# Surrogate-model predictions for real and hypothetical materials (not first-principles results)

Compound & Theory & Unrelaxed work of separation W_sep [J/m²] \\
\hline
monolayer phosphorene on Hf(0001) & ML-r2SCAN+rVV10 & 5.0 \\
monolayer MoTe2 on VS2 & ML-r2SCAN+rVV10 & 0.4 \\
RhTe2/ML α-In2Se3 (tetrahedral In down) contact & ML-r2SCAN+rVV10 & 0.3 \\
VS2/ML α-In2Se3 (tetrahedral In down) contact & ML-r2SCAN+rVV10 & 0.2 \\
monolayer SnO on Pd(100) & ML-r2SCAN+rVV10 & 2.5 \\
Hf(0001)/ML MoSe2 contact & ML-r2SCAN+rVV10 & 2.1 \\
NiSi2(111)/ML GaTe contact & ML-r2SCAN+rVV10 & 0.3 \\
monolayer PtSe2 on PtTe & ML-r2SCAN+rVV10 & 0.4 \\